Output of a DFT surrogate for known or invented materials.

K<sub>2</sub>PaPu<sub>2</sub>S<sub>6</sub> [C2/m]; ML-r²SCAN+rVV10; electron band mass: 10.4 mₑ
NaLaNb<sub>4</sub>O<sub>12</sub> [I4/mmm]; ML-r²SCAN+rVV10; electron band mass: 0.50 mₑ
PbCa(BSe<sub>3</sub>)<sub>2</sub> [R-3]; ML-r²SCAN; electron band mass: 0.57 mₑ
FeCoCu2Ni3O9 [P-1]; ML-r²SCAN+U; electron band mass: 2.05 mₑ
Ge<sub>3</sub>TeSe<sub>2</sub> [Pba2]; ML-r²SCAN+rVV10; electron band mass: 0.235 mₑ
CsSrScF<sub>6</sub> [Imma]; ML-r²SCAN; electron band mass: 3.2 mₑ
NaSr<sub>2</sub>Ge<sub>3</sub>O<sub>8</sub>(OH) [P-1]; ML-r²SCAN; electron band mass: 0.45 mₑ
Ge<sub>7</sub>H<sub>6</sub>N<sub>2</sub> [P2<sub>1</sub>]; ML-r²SCAN+rVV10; electron band mass: 0.47 mₑ
C<sub>14</sub>H<sub>15</sub>ClO<sub>2</sub>S [P-1]; ML-r²SCAN+rVV10; electron band mass: 6.9 mₑ
BaLaInS<sub>4</sub> [P2<sub>1</sub>/m]; ML-r²SCAN+rVV10; electron band mass: 0.67 mₑ
InZr<sub>2</sub>SiN<sub>5</sub> [Cm]; ML-r²SCAN; electron band mass: 0.81 mₑ
OTaH<sub>2</sub>Cl<sub>8</sub> [P-1]; ML-r²SCAN+U+rVV10; electron band mass: 9.6 mₑ
NiInW<sub>2</sub>O<sub>8</sub> [P1]; ML-r²SCAN+U; electron band mass: 6.1 mₑ
BaGa<sub>2</sub>GeO<sub>6</sub> [C2/c]; ML-r²SCAN; electron band mass: 0.40 mₑ
Ra<sub>2</sub>Ni<sub>3</sub>F<sub>10</sub> [P2<sub>1</sub>/c]; ML-r²SCAN+U; electron band mass: 21.0 mₑ
Sn4GeTe5 [Fdd2]; ML-r²SCAN+rVV10; electron band mass: 0.198 mₑ
KLiZrCl<sub>6</sub> [P-31c]; ML-r²SCAN+rVV10; electron band mass: 14.2 mₑ
koechlinite (Bi<sub>2</sub>MoO<sub>6</sub>); ML-r²SCAN; electron band mass: 1.84 mₑ
Cs<sub>2</sub>LiYCl<sub>6</sub> [Fm-3m]; ML-r²SCAN+rVV10; electron band mass: 2.06 mₑ
C2HO2Br3 [C2/c]; ML-r²SCAN+rVV10; electron band mass: 3.7 mₑ
Na<sub>6</sub>O(AsO<sub>4</sub>)Cl [C2]; ML-r²SCAN; electron band mass: 0.47 mₑ
Na<sub>2</sub>InTaCl<sub>6</sub> [P-1]; ML-r²SCAN+U+rVV10; electron band mass: 5.1 mₑ
K4PtHfO6 [Pcca]; ML-r²SCAN; electron band mass: 6.5 mₑ
CsGaH<sub>3</sub> [C2/m]; ML-r²SCAN; electron band mass: 0.68 mₑ
Ag<sub>2</sub>ZrF<sub>6</sub> [P-31m]; ML-r²SCAN; electron band mass: 0.58 mₑ
Tb<sub>3</sub>Cu<sub>3</sub>Sb<sub>4</sub> [I-43d]; ML-r²SCAN; electron band mass: 0.257 mₑ
K6Ni3SbP2F18 [P-1]; ML-r²SCAN+U; electron band mass: 14.6 mₑ
BaHCl<sub>3</sub> [P2<sub>1</sub>/c]; ML-r²SCAN+rVV10; electron band mass: 0.64 mₑ
Cd<sub>3</sub>SeS<sub>2</sub> [P-3m1]; ML-r²SCAN+rVV10; electron band mass: 0.162 mₑ
ZnVO<sub>3</sub> [P-1]; ML-r²SCAN+U; electron band mass: 4.1 mₑ
NiCd<sub>2</sub>AtO<sub>6</sub> [P-1]; ML-r²SCAN; electron band mass: 0.81 mₑ
CsTlPb2Br6 [R3]; ML-r²SCAN+rVV10; electron band mass: 0.77 mₑ